Machine-learning estimates, not calculations

PdS(110)/Cu3VS4(110) by ML-predicted r2SCAN+rVV10 -> W_sep 0.69 J/m^2
Zn2SnO4(001) [spinel (100)]/Bi2GeO5(100) by ML-predicted r2SCAN+rVV10 -> W_sep 1.51 J/m^2